Rough figures, taken from calculations and perturbed at random.

The short answer is that the approximate r2SCAN with HSE06 band edges p-type barrier height for ZrGe2 on 6H-SiC(000-1) (remark: this method failed its lab check) is 1.20 eV.
According to approximate r2SCAN+rVV10 with HSE06 band edges, the hole barrier from CdZnTe2 into GaP for F-43m GaP(110) with a P-4m2 CdZnTe2(100) [zincblende (110)] overlayer equals about 0.2 eV.
We report the approximate DFT-HSE06 binding energy Eb (neutral defects, positive means attraction) for the vacancy-magnesium pair (V_O–Mg_Zr) in baddeleyite (zirconia) as 6.2 eV.
[approximate DFT-r2SCAN] The ΔE_seg (bulk Si → interface) for an interstitial Na atom at the Si0.5Ge0.5-on-Si(111) interface (0.65×10¹⁴ per cm²) (remark: the alloy is an ordered stand-in) is -0.3 eV.
Note on In in place of Al or Ga at the interface of AlAs on GaAs(001) (1.56×10¹⁴ per cm²): segregation energy E_seg from the GaAs interior with approximate DFT-r2SCAN is 0.0 eV.
This section concerns Sc_Ga or Sc_In at the In0.5Ga0.5As/InP(001) interface (1.43×10¹⁴ per cm²), whose ΔE (substituting for In in bulk InP, relative to the main interface site) in approximate DFT-HSE06 is 0.04 eV.
The approximate DFT-HSE06 value of the binding energy Eb (neutral defects, positive means attraction) for C on O's site next to interstitial Cu in monoclinic HfO2 (P21/c) (remark: a level of C_O–Cu_i may be missing) is about 4.61 eV.
The approximate DFT-HSE06 data give the binding energy Eb (F_O^{•} + N_O^{×} → (F_O–N_O)^{•}, positive means attraction) for F on O's site next to N on O's site in alpha-Al2O3 (R-3c) as about 0.07 eV.
